CuPrSe2 (space group P2_1/c, #14), at T = 300 K
functional: ML-DFT-r2SCAN
isotopically pure lattice thermal conductivity: 1.2 W/(m K)

amorphous Ge61Zn39 oxide
functional: ML-DFT-r2SCAN
remark: a learned potential made the glass
DC dielectric constant: 10